These calculated values have been blurred a little, so none is exact.

The approximate HSE06 + spin-orbit coupling value of the valence-band edge of In0.8125Al0.1875P above that of In0.875Ga0.125As0.25P0.75 for In0.8125Al0.1875P/In0.875Ga0.125As0.25P0.75 on InP(001) is about -0.3 eV.
With exchange and correlation described by approximate DFT (r2SCAN), the segregation energy from bulk Al0.5Ga0.5As for Si replacing Al or Ga at the interface of Al0.5Ga0.5As grown on GaAs(001) (at a coverage of 0.78 × 10¹⁴ atoms cm⁻²) is 0.02 eV.
Turning to the strontium-nitrogen pair (Sr_Hf–N_O) in baddeleyite-type HfO2 (remark: the host may rearrange around N_O(+3); the host may rearrange around Sr_Hf(0)), the approximate hybrid DFT (HSE06) Eb (N_O••• + Sr_Hf× ⇌ (N_O-Sr_Hf)•••, positive if bound) amounts to 2.89 eV.
The approximate PBE0 functional places the Eb (Sr_Hf′′ + Ti_Hf′ ⇌ (Sr_Hf-Ti_Hf)′′′, positive if bound) for the titanium-strontium pair (Ti_Hf–Sr_Hf) in baddeleyite-type HfO2 at -0.38 eV.
The ΔG_seg (bulk → GB) that approximate DFT (r2SCAN) assigns to the Ir impurity in Pd at T = 400 K is about -0.29 eV.
For reference, the approximate DFT (r2SCAN) ΔG_seg (bulk → GB) for the Mg impurity in Ti at T = 900 K is 0.00 eV.
Approximate HSE06 + spin-orbit coupling valence-band edge of InAs0.5P0.5 above that of In0.3125Al0.6875As for the InAsP (50% P)–InAlAs (31.25% In) heterointerface grown on InP(001): about 0.10 eV.
Approximate HSE06 + spin-orbit coupling ΔΦBn for sample 14 of silicon contacted by amorphous Ti0.50Si0.50 with the Si atom at site 2 of plane 2 (adjacent to 2 Ti and 3 Si) replaced by S: about 0.47 eV.
Going by approximate hybrid DFT (HSE06), the charge-state transition level (-/0) under the CBM for the manganese-boron pair (Mn_Ga–B_Ga) in GaN should be 1.4 eV.
Using approximate DFT (r2SCAN), we find that the Em (3D, upper bound) for Pd_i migration in θ-Al2O3 (doubly positive) is 2.2 eV.
For reference, the approximate hybrid DFT (HSE06) metastable charge-state transition level (4-/3-) referenced to the VBM for La on Zr's site next to Ta on Hf's site in HfZrO4 (Pc, an ordered alloy) (remark: some electrons of La_Zr–Ta_Hf(-4) may be the host's own) is about 5.4 eV.
For the aluminum impurity occupying germanium site 4 in plane 4, surrounded by 2 Ge and 2 Si, at an amorphous Ti0.62(Si,Ge)0.38 contact on Si0.5Ge0.5 (sample 2), the approximate r2SCAN (Ansatz, on VASP's structure) ΔΦBn is 0.61 eV.
